Surrogate-model predictions

At the surrogate HSE06 level, F at a site normally held by P adjacent to one Mn atom in an interstitial position in zinc-blende GaP (remark: shallow levels aren't counted) shows a +3/+2 ionization level above the VBM of 0.22 eV.
According to estimated HSE06, substitutional Zr on the Ga site next to F occupying one O site in β-Ga2O3 has a pair binding energy (F_O(+1) + Zr_Ga(+1) → F_O–Zr_Ga(+2)) of -0.62 eV.
According to estimated HSE06, a complex of Na substituting for Al and Te substituting for O in θ-Al2O3 has an energy lowering upon pairing, Na_Al(+1) + Te_O(+3) → Na_Al–Te_O(+4) of 5.51 eV.
According to ML-predicted HSE06, migration of interstitial tungsten in Ge (Fd-3m) (diamond-cubic, charge +2) has an energy barrier for diffusion (excluding formation) of 1.31 eV.
According to ML-HSE06, a nearest-neighbor pair of magnesium replacing a molybdenum atom and fluorine substituting for sulfur in 2H-MoS2 (P63/mmc) (remark: shallow levels aren't counted) has a ε(-1/-2) measured down from the conduction band edge of 0.65 eV.
According to surrogate HSE06, C on Hf's site next to Lu on Hf's site in monoclinic HfO2 (P21/c) (remark: shallow levels aren't counted) has a 0/-1 ionization level above the VBM of 1.09 eV.
According to surrogate HSE06, a complex of silicon substituting for boron and a Sn_B substitution in zinc-blende BAs (remark: shallow levels aren't counted) has a +2/+1 transition level relative to the CBM (downward) of 0.11 eV.
According to estimated HSE06, a single C atom replacing O next to Cr at an interstitial site in monoclinic ZrO2 (P21/c) has a binding energy (positive if they attract) (between neutral defects) of 3.13 eV.
According to estimated HSE06, substitutional I on the O site and W occupying one Ti site on neighbouring sites in anatase TiO2 (I41/amd) has a charge-neutral pair binding energy of 0.11 eV.
At the estimated HSE06 level, one Na atom in an interstitial position and H at an interstitial site side by side in 4H-SiC shows a binding energy (positive if they attract) (between neutral defects) of 2.84 eV.
According to ML-HSE06, Mo on the Ti sublattice directly beside Zn substituting for Ti in antiferrodistortive SrTiO3 has a binding energy (positive if they attract) (Mo_Ti(+1) + Zn_Ti(-2) → Mo_Ti–Zn_Ti(-1)) of 0.11 eV.
According to ML-HSE06, a complex of Ga replacing a N atom and a Cu atom at an interstitial site in cubic BN has a charge-neutral pair binding energy of 3.94 eV.